Surrogate-model predictions

crystal & space group & case & theory & remark & result \\
\hline
α-Al2O3 & R-3c & S on O's site next to Zr on Al's site & ML-HSE06 hybrid DFT & shallow levels aren't counted & transition level above valence band (+3/+1) 1.31 eV \\
rutile TiO$_{2}$ & - & Al–Ba complex ($\mathrm{Al_{Ti}}$–$\mathrm{Ba_{Ti}}$) & surrogate HSE06 hybrid DFT & shallow levels aren't counted & transition level above valence band (0/-1) 0.48 eV \\
baddeleyite (ZrO$_{2}$) & - & Ga–Mo complex ($\mathrm{Ga_{Zr}}$–$\mathrm{Mo_{Zr}}$) & ML-predicted HSE06 hybrid DFT & - & binding energy (positive if they attract) (Ga_Zr(0) + Mo_Zr(+2) → Ga_Zr–Mo_Zr(+2)) 0.33 eV \\
Si$_{2}$N$_{2}$O & Cmc2$_{1}$, orthorhombic & Hf–Li complex ($\mathrm{Hf_{Si}}$–$\mathrm{Li_{Si}}$) & ML-HSE06 hybrid DFT & - & binding energy (positive if they attract) (Fermi level at the valence band's top) 0.89 eV \\
ZnO & - & C–Na complex ($\mathrm{C_{O}}$–$\mathrm{Na_{Zn}}$) & ML-HSE06 hybrid DFT & - & binding energy (positive if they attract) (Fermi level at the valence band's top) 4 eV \\
monoclinic HfO2 & P21/c & Se on O's site next to Ti on Hf's site & ML-HSE06 hybrid DFT & - & binding energy (positive if they attract) (Fermi level at the conduction band's bottom) 0.7 eV \\
bixbyite In2O3 & Ia-3 & K on In's site next to Zn on In's site & ML-predicted HSE06 hybrid DFT & - & binding energy (positive if they attract) (K_In(0) + Zn_In(-1) → K_In–Zn_In(-1)) 1.11 eV \\
h-BN & P6$_{3}$/mmc, hexagonal & Mn–Ni complex ($\mathrm{Mn_{i}}$–$\mathrm{Ni_{i}}$) & estimated HSE06 hybrid DFT & shallow levels aren't counted & transition level below conduction band (+3/+2) 4.87 eV \\
C & Fd-3m & B on C's site next to interstitial vanadium (V, which isn't a vacancy) & ML-estimated HSE06 hybrid DFT & - & binding energy (positive if they attract) (Fermi level at the valence band's top) 2.77 eV \\
β-Ga$_{2}$O$_{3}$ & - & Sb–Li complex ($\mathrm{Sb_{Ga}}$–$\mathrm{Li_{i}}$) & ML-estimated HSE06 hybrid DFT & shallow levels aren't counted & transition level above valence band (+3/+1) 2.97 eV \\
BAs & F$\bar{4}$3m, cubic & interstitial Cr diffusion, zinc-blende, q = 0 & surrogate r2SCAN meta-GGA & - & migration barrier 2.27 eV \\
MgO & Fm-3m & Ge on Mg's site next to Hf on Mg's site & ML-predicted HSE06 hybrid DFT & - & binding energy (positive if they attract) (Ge_Mg(-1) + Hf_Mg(0) → Ge_Mg–Hf_Mg(-1)) 1.5 eV \\
GaAs & - & Mn–Mn complex ($\mathrm{Mn_{Ga}}$–$\mathrm{Mn_{i}}$) & estimated HSE06 hybrid DFT & - & binding energy (positive if they attract) (Mn_Ga(-1) + Mn_i(0) → Mn_Ga–Mn_i(-1)) 0.68 eV \\
GeO$_{2}$ & P4$_{2}$/mnm, tetragonal & interstitial Mo diffusion, rutile, q = 0 & surrogate r2SCAN meta-GGA & - & migration barrier 1.66 eV \\
zinc-blende SiGe & F$\bar{4}$3m, cubic & Sn–O complex ($\mathrm{Sn_{Si}}$–$\mathrm{O_{i}}$), an ordered alloy & ML-predicted HSE06 hybrid DFT & - & binding energy (positive if they attract) (Fermi level at the valence band's top) -0.04 eV \\
AlN & - & Cl–O complex ($\mathrm{Cl_{N}}$–$\mathrm{O_{N}}$) & surrogate HSE06 hybrid DFT & shallow levels aren't counted & transition level above valence band (+1/-1) 5.2 eV \\
4H-SiC & - & defect pair of a substitutional vanadium impurity at the Si site and a substitutional Zr impurity at the C site & ML-HSE06 hybrid DFT & - & binding energy (positive if they attract) (vanadium_Si(+1) + Zr_C(+2) → vanadium_Si–Zr_C(+3)) 0.71 eV \\
Ge & - & interstitial Cu diffusion, q = 0 & ML-predicted r2SCAN meta-GGA & - & migration barrier 0.13 eV \\
MoS$_{2}$ & P6$_{3}$/mmc, hexagonal & interstitial Cl diffusion, bulk 2H, q = +1 & ML-r2SCAN meta-GGA & - & migration barrier 0.74 eV \\
ZnS & F$\bar{4}$3m, cubic & interstitial Sn diffusion, zinc-blende, q = 0 & ML-r2SCAN meta-GGA & - & migration barrier 0.72 eV \\
rhombohedral LaAlO$_{3}$ & R$\bar{3}$c, rhombohedral & Li–Sr complex ($\mathrm{Li_{La}}$–$\mathrm{Sr_{La}}$) & ML-HSE06 hybrid DFT & shallow levels aren't counted & transition level above valence band (0/-1) 0.5 eV \\
tetragonal SrTiO$_{3}$ & - & W–Co complex ($\mathrm{W_{Ti}}$–$\mathrm{Co_{i}}$) & surrogate HSE06 hybrid DFT & - & binding energy (positive if they attract) (W_Ti(+2) + Co_i(+2) → W_Ti–Co_i(+4)) -0.17 eV \\
YF$_{3}$ & Pnma, orthorhombic & interstitial Sb diffusion, orthorhombic, q = +3 & ML-predicted HSE06 hybrid DFT & - & migration barrier 1.68 eV \\
β-Si$_{3}$N$_{4}$ & - & Sn–Sn complex ($\mathrm{Sn_{Si}}$–$\mathrm{Sn_{Si}}$) & surrogate HSE06 hybrid DFT & shallow levels aren't counted & transition level above valence band (-2/-4) 4.98 eV \\
SiO2 & P3221 & Sb migration by the interstitial mechanism, α-quartz, charge +1 & estimated HSE06 hybrid DFT & - & migration barrier 0.6 eV \\
La$_{2}$O$_{3}$ & P$\bar{3}$m1, trigonal & La-vacancy-assisted migration of La-site Cu, hexagonal, q = -5 & surrogate r2SCAN meta-GGA & - & migration barrier 1.28 eV \\
CaF2 & Fm-3m & N on F's site next to interstitial Be & ML-HSE06 hybrid DFT & shallow levels aren't counted & transition level above valence band (+2/+1) 2.07 eV \\
GaN & - & S–Li complex ($\mathrm{S_{N}}$–$\mathrm{Li_{i}}$) & estimated HSE06 hybrid DFT & - & binding energy (positive if they attract) (S_N(+1) + Li_i(+1) → S_N–Li_i(+2)) -0.42 eV \\
InP & - & interstitial vanadium diffusion, q = +5 & estimated r2SCAN meta-GGA & - & migration barrier 2.33 eV \\
CuAu-I ordered InGaAs$_{2}$ & - & Cd–Ni complex ($\mathrm{Cd_{In}}$–$\mathrm{Ni_{i}}$), an ordered alloy & estimated HSE06 hybrid DFT & - & binding energy (positive if they attract) (Cd_In(-1) + Ni_i(0) → Cd_In–Ni_i(-1)) 0.18 eV \\
zinc-blende GaP & F-43m & Ba on Ga's site next to N on P's site & estimated HSE06 hybrid DFT & - & binding energy (positive if they attract) (between neutral defects) 0.99 eV \\
ZrSiO4 & I41/amd & B on Zr's site next to In on Si's site & estimated HSE06 hybrid DFT & shallow levels aren't counted & transition level above valence band (-1/-2) 1.65 eV \\